Q: What does ML-r2SCAN give for tetragonal Ca2Cu4AuPt3 in P-4m2, No. 115?
A: The unscreened intraband plasma energy is 4.27 eV.

Q: What does ML-r2SCAN give for Zr2Ni4AuSn3 in P-4m2?
A: The intensity reflection coefficient at 450 nm is 45.2 %.